Estimated by a model fitted to DFT

ML-hybrid DFT (HSE06) gives Li on Ge's site next to Ta on Ge's site in rutile GeO2 in P42/mnm an E_bind (positive = bound) for Li_Ge^0 + Ta_Ge^+ ⇌ (Li_Ge-Ta_Ge)^+ of 0.64 eV. surrogate hybrid DFT (HSE06) predicts that the Fe-O pair (Fe_Al–O_i) in sapphire (Al2O3) has an E_bind (positive = bound) for Fe_Al^0 + O_i^0 ⇌ (Fe_Al-O_i)^0 of 0.47 eV. ML-hybrid DFT (HSE06) predicts that the P-Be pair (P_O–Be_i) in cubic Sc2O3 (remark: shallow levels aren't counted) has a (5+/7+) level relative to the valence band maximum of 1.73 eV. ML-predicted hybrid DFT (HSE06) gives Ge on Zn's site next to Ge on Zn's site in InGaZnO4 in P2/m (an ordered alloy) an E_bind (positive = bound) for neutral defects of -1.03 eV. surrogate hybrid DFT (HSE06) predicts that the Mg-Na pair (Mg_Si–Na_Si) in low quartz (SiO2) has an E_bind (positive = bound) for Mg_Si^2- + Na_Si^- ⇌ (Mg_Si-Na_Si)^3- of 0.49 eV. estimated hybrid DFT (HSE06) gives the Re-Y pair (Re_W–Y_W) in 2H-WS2 an E_bind (positive = bound) for Fermi energy at mid-gap of 1.1 eV. surrogate hybrid DFT (HSE06) predicts that the Be-N pair (Be_Ga–N_i) in wurtzite GaN in P6_3mc has an E_bind (positive = bound) for Be_Ga^- + N_i^+ ⇌ (Be_Ga-N_i)^0 of 1.59 eV. ML-predicted hybrid DFT (HSE06) gives Li on Al's site next to Zn on Al's site in rhombohedral LaAlO3 in R-3c (remark: shallow levels aren't counted) a (2−/−) level relative to the valence band maximum of 1.14 eV. ML-hybrid DFT (HSE06) predicts that Ti migration by the interstitial mechanism in ZnSe in F-43m (zinc-blende, charge 0) has a migration barrier of 1.14 eV. ML-predicted hybrid DFT (HSE06) gives the Cl-Nb pair (Cl_O–Nb_Zr) in monoclinic ZrO2 in P2_1/c (remark: shallow levels aren't counted) a (2+/4+) level relative to the valence band maximum of 0.39 eV. ML-predicted DFT (r2SCAN) gives interstitial Pd (Pd_i) diffusion in BeO in P6_3mc (wurtzite, neutral) a migration barrier of 0.62 eV. ML-predicted hybrid DFT (HSE06) predicts that C on As's site next to Sc on Ga's site in zinc-blende GaAs in F-43m has an E_bind (positive = bound) for C_As^- + Sc_Ga^0 ⇌ (C_As-Sc_Ga)^- of 0.19 eV. estimated hybrid DFT (HSE06) predicts that the Hf-Sn pair (Hf_O–Sn_Hf) in hafnon (HfSiO4) (remark: shallow levels aren't counted) has a (2+/4+) level relative to the valence band maximum of 2.9 eV. ML-estimated hybrid DFT (HSE06) gives the Ca-Ti pair (Ca_Ce–Ti_Ce) in fluorite CeO2 (remark: shallow levels aren't counted) a (+/2+) level relative to the valence band maximum of 0.57 eV. ML-predicted hybrid DFT (HSE06) gives the Br-N pair (Br_O–N_i) in anatase TiO2 (remark: shallow levels aren't counted) a (0/+) level relative to the valence band maximum of 2.34 eV. surrogate DFT (r2SCAN) gives Mn migration by the interstitial mechanism in HfO2 in P21/c (monoclinic, charge 0) a migration barrier of 2.61 eV.